Estimates, from a fitted model

Keep in mind that the ML-estimated work function of Cu₂HfSe₃ is 4.82 eV.
The room-temperature ML-estimated bulk modulus K of Sn₀.₈₆₈Pd₀.₅₅₀₄Au₀.₃₈Pt₂.₂₀₁₆ comes to 185 GPa.
Parameter used for Mn₂GeRh — ML-estimated Debye temperature Θ_D: 330 K
In what follows, the ML-estimated compression modulus of SrCS₃ is taken as 33.5 gigapascals.
-- ML-estimated Debye characteristic temperature of Zr₂.₄₅Sn₁.₅₅ is 290 K
If I recall correctly, P₂W₃C₁₅O₁₅ has an ML-estimated bandgap of 3.45 eV.
Similarly, the ML-estimated band gap of La3BMoO9 is 3.05 electron-volts.
The ML-estimated T_m of CsSr2 takes the value 708 kelvin.
The ML-estimated lattice constant c of TbCuN₂ (space group No. 129) equals 8.49 Angstrom.
Importantly, the ML-estimated refractive index of Cs2ZnH12S2O14 (space group P21/c) is 1.5.
% Ga₂S₂Se: ML-estimated band gap = 1.77 eV
Similarly, the ML-estimated specific electrical resistance of LiCo₂ is 48 μΩ cm.